Estimates for ideal, clean interfaces

We ran ML-predicted r²SCAN+rVV10 on Pm-3m BaSnO3(100) on Fm-3m SrS(100) and found that its work of separation is 2.33 J/m^2.

We ran ML-predicted r²SCAN+rVV10 on the orthorhombic Zn₂PN₃(100)/cubic TlCl(110) interface and found that its work of separation is 0.65 J/m^2.

We ran ML-predicted r²SCAN+rVV10 on the cubic TmMg(100)/tetragonal Ba₂SnO₄(001) interface (remark: this method failed a lab check: work of separation) and found that its work of separation is 1.57 J/m^2.

We ran ML-predicted r²SCAN+rVV10 on Pm-3m LaPb3(100) on I4/mcm Co2B(110) and found that its work of separation is 3.11 J/m^2.

When the cubic Ta(110)/orthorhombic CaAg(010) interface is calculated with ML-predicted r²SCAN+rVV10, the work of separation is 2.05 J/m^2.

We ran ML-predicted r²SCAN+rVV10 on the hexagonal ScB₂(0001)/cubic ScAs(100) interface and found that its work of separation is 2.43 J/m^2.

When P-3m1 CaZn2As2(0001) on Cmcm BaZnOS(011) is calculated with ML-predicted r²SCAN+rVV10, the work of separation is 0.84 J/m^2.

When the cubic ScPt(111)/cubic LaPd₃(100) interface is calculated with ML-predicted r²SCAN+rVV10, the work of separation is 3.37 J/m^2.